V2N (P-31m); ML-r2SCAN meta-GGA; estimated band gap: 0.0 eV